Properties predicted by machine learning for known or invented materials (not simulated directly):

InZr$_2$NbO$_8$ (space group P-1, no. 2) by ML-DFT-r2SCAN => E$_f$ -3.09 eV atom⁻¹
Cs3NiGe4 (space group Pmmn) by ML-DFT-r2SCAN => κ$_L$ (avg., isotopically pure, 300 K, r2SCAN-BTE) 0.51 W/(m K)
amorphous Ge$_{0.66}$Mo$_{0.16}$H$_{0.13}$O$_{0.05}$ (density 1.994 g/cm³) by ML-r2SCAN+rVV10 (remark: a learned potential made the glass) => elastic modulus (E) 83 GPa
junction between β-Al$_{1.5}$In$_{0.25}$Ga$_{0.25}$O$_3$ and β-AlGa$_{0.75}$In$_{0.25}$O$_3$ grown on β-Al$_{0.25}$In$_{0.25}$Ga$_{1.5}$O$_3$(010) by an ML model of a dielectric-dependent hybrid with spin–orbit coupling (remark: this method failed a lab check) => valence band discontinuity ΔE$_v$ (positive if higher in β-Al$_{1.5}$In$_{0.25}$Ga$_{0.25}$O$_3$) -0.12 eV
MgAg$_6$In (space group Amm2, no. 38), paired Ag-on-Mg and Mg-on-Ag antisites, charge: 0 by ML-DFT-r2SCAN => formation energy of a close antisite pair 0.06 eV
ScO (space group R-3m, no. 166) by ML-DFT-HSE06 => estimated band-gap energy 0.00 eV
Cs$_2$PbTe$_4$(101) slab (space group Pnma, no. 62), from the bulk band edges by ML-DFT-HSE06 => ionization potential 4.20 eV
VRuPt$_5$Al (space group Immm, no. 71) by ML-DFT-r2SCAN => estimated band-gap energy 0.00 eV
Fe$_2$GaAl(110) slab (space group Fm-3m, no. 225) by ML-RPBE => CH$_3$ adsorption energy using the revised PBE functional of Hammer, Hansen and Nørskov 0.85 eV
AgAlS$_2$(01-18) slab (space group R-3m, no. 166), from the bulk band edges by ML-DFT-HSE06 => ionization potential 6.59 eV
cadmium telluride (110) covered by La$_5$Si$_3$ by ML-r2SCAN with HSE06 band edges (remark: this method failed a lab check) => n-type barrier height -0.19 eV
Hg$_2$MnF$_8$ (space group C2/m, no. 12) by ML-r2SCAN+U+rVV10 => valence-band hole effective mass 3.18 m_0